# Surrogate-model predictions for real and hypothetical materials

formula & method & result \\
\hline
NaInS$_{2}$(10$\bar{1}$4) grown on K$_{2}$MgH$_{4}$(001) & ML-r²SCAN+rVV10 with HSE06 band edges & valence band step from K$_{2}$MgH$_{4}$ to NaInS$_{2}$ 0.0 eV \\
indium niobate (010) grown on GeAsSe(001) & ML-r²SCAN+rVV10 with HSE06 band edges & valence band step from GeAsSe to InNbO$_{4}$ -1.4 eV \\